A fitted model's guesses for known or invented materials.

[ML-r2SCAN] Ga3RhO6 (R-3): shear modulus of elasticity = 98 GPa
[ML-r2SCAN+U] Fe4 O8 Si1 Zn1 (Imm2): electron band mass = 5.9 m0